Predictions of a model fitted to DFT for known or invented materials:

[ML-HSE] In3YAc2F18 (C2): estimated E_gap = 7.18 eV
[an ML model of an optimally tuned hybrid with spin-orbit coupling] CuAgLi2Br4 (Pmn21): estimated E_gap = 4.52 eV
[ML-HSE] GaPt2Se5F (Pm): estimated E_gap = 0.97 eV
[ML-DD-r2SCANH with spin-orbit coupling] Ac2NaLiN4Cl4 (Cm): estimated E_gap = 3.92 eV
[ML-HSE] VMg2N3 (P21/c): estimated E_gap = 2.08 eV
[ML-G0W0 with spin-orbit coupling] CuTa8Sr3O24 (C2): estimated E_gap = 3.32 eV
[ML-HSE] DyRuAsPd (I4mm) (remark: 4f levels left out): estimated E_gap = 0.00 eV
[ML-HSE] Ti3Pb2O8 (C2/m): estimated E_gap = 2.81 eV
[ML-HSE] LaHf4Se8 (R-3m): estimated E_gap = 0.00 eV
[ML-HSE] SnAgSeF (P4/nmm): estimated E_gap = 1.32 eV
[ML-HSE] PaThLaAs4 (I212121): estimated E_gap = 0.42 eV
[ML-HSE] Cu2B2TeSe3 (C2): estimated E_gap = 2.06 eV